ML estimates

compound & symmetry & system & method & remark & result \\
\hline
BaSrGeO4 & P21/m & - & ML-DFT-HSE06 & - & estimated energy gap 5.56 eV \\
Mn$_{2}$SbP$_{2}$ & R-3m, rhombohedral & - & ML-r²SCAN+rVV10 & - & plasma energy ħω_p 3.70 eV \\
tantalum(110)/sodium fluoride (110) interface & - & - & ML-r²SCAN+rVV10 with HSE06 band edges & - & n-type Schottky barrier 1.91 eV \\
Ga$_{4}$B$_{6}$O$_{15}$ & R-3m, rhombohedral & - & ML-DFT-r2SCAN & - & shear elastic modulus 74 GPa \\
La4Sc3Bi2I3O12 & P4/mmm & - & ML-DFT-HSE06 & - & estimated energy gap 2.40 eV \\
ZrPt$_{3}$ & P6$_{3}$/mmc, hexagonal & (0001)-oriented surface & ML-RPBE & - & RPBE adsorption energy of H -0.48 eV \\
hexagonal strontium(0001)/orthorhombic zinc orthostannate (001) [spinel (100)] & - & - & ML-r²SCAN+rVV10 with HSE06 band edges & this method failed a lab check & n-type Schottky barrier -0.27 eV \\
LiAsF$_{4}$ & P2$_{1}$/c, monoclinic & - & ML-DFT-HSE06 & - & electronic dielectric constant 2.22 \\